Surrogate-model predictions

When Ta migration by the vacancy mechanism in SiC (space group F-43m) (3C, on Si's site, paired with a vacancy of Si, charge +2) is calculated with ML-estimated HSE, the migration barrier is 6.03 eV.